ML-r2SCAN gives Na5RhO4 in C2/m (300 K) a cutoff frequency for 50% of the phonon heat transport of 67.7 cm⁻¹.

ML-r2SCAN predicts that Mg3PdGa3 in C2/m has a reflectivity (550 nm) of 66.4 %.

ML-r2SCAN predicts that Ba5Au2Sn in I4/mcm has a ρ0λ along the best axis of 43.0 ×10⁻¹⁶ Ω m².

ML-r2SCAN shifted to the HSE06 gap gives C14H10N8S2 in P-1 a refractive index n (λ = 589 nm) of 2.06.

ML-DD-r2SCANH with spin-orbit coupling gives BaNi2O3 in P-3m1 a difference between the lowest direct and fundamental band gaps (E_dir − Eg) in DD-r2SCANH of 0.098 eV.

ML-r2SCAN gives LaNbCr4 in F-43m a T_lum (film thickness 10 nm) of 16.8 %.

ML-r2SCAN predicts that V6CuAl in Pm-3 has an electronic density of states at the Fermi level N(EF) of 1.11 per eV per atom.

ML-r2SCAN gives BaZnInNi2 in Imm2 a C33 of 87 GPa.

ML-r2SCAN gives AcOBr in P4/nmm a highest zone-centre LO frequency of 487 cm⁻¹.

ML-r2SCAN+rVV10 gives Cs2SiCl5F in P2/c a cohesive energy per atom of 3.74 eV/atom.

ML-r2SCAN predicts that BaRh6Ga4 in P6/mmm has a T_lum (film thickness 10 nm) of 26.7 %.

ML-r2SCAN predicts that CaPd2Zn4 in P42/mnm has an imaginary part of the dielectric constant due to interband transitions at 1.5 eV of 17.6.

ML-r2SCAN gives Ce8C4O in P3m1 a magnitude of the spin polarisation P at the Fermi energy of 23.5 %.

ML-r2SCAN predicts that Li2Fe3O3 in Cmcm has a saturation magnetisation μ_0M_s of 0.001 T.

ML-r2SCAN+rVV10 predicts that Tl3NbS4 in I-43m has an inverse volume compressibility of 29 GPa.

ML-r2SCAN+U shifted to the HSE06 gap predicts that NiHf(CO3)2 in R-3 has a birefringence at 589 nm of 0.195.

ML-r2SCAN+U gives SrLa2V3O9 in Pmm2 a hole density-of-states effective mass of 5.5 m₀.

ML-r2SCAN predicts that La6Mg12Al3Zn2Pd in I4/m has a smallest principal plasma frequency of 1.83 eV.

ML-r2SCAN predicts that MgW4Ir5 in P4/mmm has a mean sound speed of 3.31 km/s.

ML-HSE06 predicts that AlBPbO4 in Ama2 has an αe of 9.5 Å³ per formula unit.

ML-r2SCAN+rVV10 predicts that glassy Al0.52Ta0.31Mg0.17O1.725 (remark: a learned potential made the glass) has an average cation coordination of 5.01.

ML-r2SCAN+rVV10 and r2SCAN predicts that MgAlSbTe in R3m has a maximum e31,f of 0.067 C/m2.

ML-r2SCAN predicts that GeCoSc4 in P4/mmm has a T_lum (film thickness 10 nm) of 27.3 %.

ML-r2SCAN+rVV10 shifted to the HSE06 gap predicts that CsLiPtAt6 in P312 has a no(589 nm) of 3.02.